Estimates, from a fitted model

Columns: ML-estimated indentation hardness [GPa]; ML-estimated bulk modulus [GPa]
SrCuSnSe$_3$ is 1.9, 38.9
Zr$_2$Al$_{0.77}$Pb$_{0.23}$C is 5.6, 129
GaAg$_{12}$Ge$_4$S$_{14}$ is 1.8, 48.3
orthorhombic Ru$_3$Se$_2$ [Pnma] is 5.1, 161
MgFeCoNi [Fm-3m] is 2.7, 125
monoclinic Al(SeS$_3$)F [P2$_1$/c] is 1.8, 17.2
Bi1.35B0.6Sb0.57Pt0.4 is 2.4, 65
V2.29Cr0.3Sr0.41O3Se2 is 5.7, 68